Neural-network predictions for possibly hypothetical materials (not first-principles results).

At the ML-r2SCAN+rVV10 level, La4Sn4SrTe11 (Pmn21) shows an estimated slope of the minimum direct gap vs. ln(V/V0) of 2.67 eV.
According to ML-r2SCAN+rVV10, C16H18FeO10 (P-1) has an estimated slope of the minimum direct gap vs. ln(V/V0) of 0.75 eV.
According to ML-r2SCAN, La4Nb2Sn2RuO16 (Pnma) has an estimated slope of the minimum direct gap vs. ln(V/V0) of -0.46 eV.
At the ML-r2SCAN level, CsN3 (I4/mcm) shows an estimated slope of the minimum direct gap vs. ln(V/V0) of -0.43 eV.
According to ML-r2SCAN, AsCuS (Pbcn) has an estimated slope of the minimum direct gap vs. ln(V/V0) of -2.19 eV.
At the ML-r2SCAN+rVV10 level, H17C22Br3O3 (P-4m2) shows an estimated slope of the minimum direct gap vs. ln(V/V0) of 0.95 eV.
At the ML-r2SCAN level, Hf2Lu2O7 (P43212) shows an estimated slope of the minimum direct gap vs. ln(V/V0) of -2.18 eV.
According to ML-r2SCAN, C2N2Si3Zn (P-4m2) has an estimated slope of the minimum direct gap vs. ln(V/V0) of 0.53 eV.
At the ML-r2SCAN+rVV10 level, BaS4SnZn (Ama2) shows an estimated slope of the minimum direct gap vs. ln(V/V0) of -0.75 eV.
According to ML-r2SCAN, AlMg3N5SrTi (P-1) has an estimated slope of the minimum direct gap vs. ln(V/V0) of -1.75 eV.
According to ML-r2SCAN, AsCuSeSi (R3m) has an estimated slope of the minimum direct gap vs. ln(V/V0) of -3.32 eV.
According to ML-r2SCAN+rVV10, Ag12C12GdNa3O16S (C2221) has an estimated slope of the minimum direct gap vs. ln(V/V0) of 1.88 eV.
According to ML-r2SCAN+U, Cl3La3O6Te (P63/m) has an estimated slope of the minimum direct gap vs. ln(V/V0) of -1.87 eV.
At the ML-r2SCAN level, Ag6La4MgSe10 (P-1) shows an estimated slope of the minimum direct gap vs. ln(V/V0) of -1.21 eV.
According to ML-r2SCAN+U, Ag2Br7Cl (C2/c) has an estimated slope of the minimum direct gap vs. ln(V/V0) of 0.55 eV.
At the ML-r2SCAN level, Na2O3Sn (C2/c) shows an estimated slope of the minimum direct gap vs. ln(V/V0) of -6.00 eV.
At the ML-r2SCAN level, Sc2Al2Co2O9 (Pbcm) shows an estimated slope of the minimum direct gap vs. ln(V/V0) of -1.66 eV.
According to ML-r2SCAN+U, Ca2CrO3(SeO4) (P63/mmc) has an estimated slope of the minimum direct gap vs. ln(V/V0) of 0.02 eV.
According to ML-r2SCAN+U, CaTeO3 (C2/c) has an estimated slope of the minimum direct gap vs. ln(V/V0) of 2.55 eV.
According to ML-r2SCAN, BiClO (R-3m) has an estimated slope of the minimum direct gap vs. ln(V/V0) of 0.27 eV.
According to ML-r2SCAN+U, Ba14HfMo7Ni3O47Zn7 (P-1) has an estimated slope of the minimum direct gap vs. ln(V/V0) of 2.77 eV.
According to ML-r2SCAN, Ge3NaNbO9 (P-1) has an estimated slope of the minimum direct gap vs. ln(V/V0) of -3.14 eV.
At the ML-r2SCAN+rVV10 level, BeCu(SO4)(OH)2 (P21/m) shows an estimated slope of the minimum direct gap vs. ln(V/V0) of 0.70 eV.
At the ML-r2SCAN+U level, FeLa2O6V (P21/c) shows an estimated slope of the minimum direct gap vs. ln(V/V0) of 1.64 eV.